Surrogate-model predictions

Calculations on Nd$_{2}$O$_{3}$(0001) [P$\bar{3}$m1] covered by MoP(10$\bar{1}$1) [P$\bar{6}$m2] with surrogate r2SCAN+rVV10 (remark: this method failed a lab check: work of separation) yield a work of separation per unit area of 1.53 J/m^2.
With surrogate r2SCAN+rVV10, we obtain for SrRuO$_{3}$(010) [Pnma] covered by Cr$_{5}$B$_{3}$(101) [I4/mcm] a work of separation per unit area of 4.85 J/m^2.
With surrogate r2SCAN+rVV10, we obtain for SnSe(100) [Pnma] covered by P(010) [Cmce] a work of separation per unit area of 0.37 J/m^2.
Calculations on TiN(001) on SrO(001) (rock salt structure) with surrogate r2SCAN+rVV10 (remark: this method failed a lab check: a work of adhesion's change between two substrates) yield an interface separation energy of 0.81 J/m^2.